Estimated by a model fitted to DFT

ML-estimated r²SCAN+rVV10 gives Fm-3m Ag(100) on P6/mmm ZrB2(10-11) a W_sep of 2.4 J/m^2. ML-estimated r²SCAN+rVV10 predicts that BaSrTi2O6 (110) [I4mm] [perovskite (100)]/CaTiO3 (010) [Pnma] has a W_sep of 2.9 J/m^2. ML-estimated r²SCAN+rVV10 predicts that LaPb3 (110) [Pm-3m]/LiTl (110) [Pm-3m] has a W_sep of 1.1 J/m^2. ML-estimated r²SCAN+rVV10 gives Bi2Ir2O7 (111) [Fd-3m]/Ru (0001) [P6_3/mmc] a W_sep of 3.1 J/m^2. ML-estimated r²SCAN+rVV10 gives I4/m Zr5Te4(100) on Pnma GdGaO3(001) (remark: this method failed a lab check: work of separation) a W_sep of 1.3 J/m^2. ML-estimated r²SCAN+rVV10 predicts that Sr2Ta2O7 (010) [Cmcm]/ZnAl2O4 (100) [Fd-3m] has a W_sep of 1.3 J/m^2. ML-estimated r²SCAN+rVV10 predicts that Zr5Al3C (10-10) [P6_3/mcm]/Bi2GeO5 (110) [Cmc2_1] (remark: this method failed a lab check: work of separation) has a W_sep of 2.6 J/m^2. ML-estimated r²SCAN+rVV10 predicts that CoSi (110) [P2_13]/NdRhO3 (100) [Pnma] (remark: this method failed a lab check: work of separation) has a W_sep of 2.8 J/m^2. ML-estimated r²SCAN+rVV10 predicts that Ag5SbS4 (010) [Cmc2_1]/Sr2NBr (10-14) [R-3m] has a W_sep of 0.5 J/m^2. ML-estimated r²SCAN+rVV10 gives R-3m BaNiF6(11-20) on P4/ncc Sr3SiO5(101) a W_sep of 1.3 J/m^2. ML-estimated r²SCAN+rVV10 gives Co (0001) [P6_3/mmc]/ZnSiO3 (110) [C2/c] (remark: this method failed a lab check: work of separation) a W_sep of 1.3 J/m^2. ML-estimated r²SCAN+rVV10 gives Zr2Ni (101) [I4/mcm]/Rh (100) [Fm-3m] a W_sep of 5.3 J/m^2. ML-estimated r²SCAN+rVV10 gives Pd(001) on B-ended MgB2(10−14) (aluminium diboride structure) (remark: this method has passed no lab check, and failed one on pairs that react) a W_sep of 4 J/m^2. ML-estimated r²SCAN+rVV10 gives Cd (0001) deposited on quartz-type GeO2 (0001) (remark: this method failed a lab check: a work of adhesion's change between two substrates) a W_sep of 0.4 J/m^2. ML-estimated r²SCAN+rVV10 predicts that C2/m CuAl(11-2) on P63/mmc Tl(10-11) has a W_sep of 1.3 J/m^2. ML-estimated r²SCAN+rVV10 predicts that Al (100) [Fm-3m]/Ta5B6 (111) [Cmmm] has a W_sep of 3.2 J/m^2. ML-estimated r²SCAN+rVV10 predicts that V3S (100) [I-42m]/RuTe2 (100) [Pa-3] (remark: this method failed a lab check: work of separation) has a W_sep of 2.3 J/m^2. ML-estimated r²SCAN+rVV10 gives FeRh (110) [Pm-3m]/RuO2 (110) [P4_2/mnm] a W_sep of 3.8 J/m^2. ML-estimated r²SCAN+rVV10 predicts that Cmcm TaB(111) on Cmcm HfSi2(010) has a W_sep of 4.5 J/m^2. ML-estimated r²SCAN+rVV10 gives Pm-3m ZrRh3(111) on Fd-3m Ge(100) (remark: this method failed a lab check: work of separation) a W_sep of 3 J/m^2. ML-estimated r²SCAN+rVV10 predicts that P4/mmm FePd(101) on I4/mmm WSi2(110) has a W_sep of 3.8 J/m^2. ML-estimated r²SCAN+rVV10 predicts that Cu (111) deposited on YOF (0001) (remark: this method failed a lab check: a work of adhesion's change between two substrates) has a W_sep of 0.5 J/m^2. ML-estimated r²SCAN+rVV10 gives RuAl (110) [Pm-3m]/Ti3AlN (100) [Pm-3m] a W_sep of 4 J/m^2. ML-estimated r²SCAN+rVV10 predicts that Ag2SiO3 (001) [P2_12_12_1]/TiS3 (001) [P2_1/m] has a W_sep of 0.5 J/m^2. ML-estimated r²SCAN+rVV10 predicts that LaRh (010) [Cmcm]/Al (100) [Fm-3m] has a W_sep of 2.7 J/m^2. ML-estimated r²SCAN+rVV10 predicts that SrZrO3 (110) [Pm-3m]/Pb2ZrTiO6 (100) [I4mm] [perovskite (110)] has a W_sep of 3 J/m^2. ML-estimated r²SCAN+rVV10 gives P63/mmc V2GaC(0001) on Fd-3m Si(110) (remark: this method failed a lab check: work of separation) a W_sep of 4 J/m^2. ML-estimated r²SCAN+rVV10 predicts that LiZnN (100) [F-43m]/BaHI (001) [P4/nmm] has a W_sep of 0.3 J/m^2. ML-estimated r²SCAN+rVV10 gives NbC (100) [Fm-3m]/NbTe2 (20-1) [C2/m] a W_sep of 0.9 J/m^2. ML-estimated r²SCAN+rVV10 predicts that Ag3Sn (001) [Pmmn]/Ru2B3 (10-10) [P6_3/mmc] has a W_sep of 2.5 J/m^2. ML-estimated r²SCAN+rVV10 predicts that P3121 Te(10-10) on C2/c Li3TaO4(001) has a W_sep of 0.3 J/m^2. ML-estimated r²SCAN+rVV10 gives Os (10-10) [P6_3/mmc]/TiAlN2 (110) [P4/mmm] [rock salt (100)] a W_sep of 3.1 J/m^2.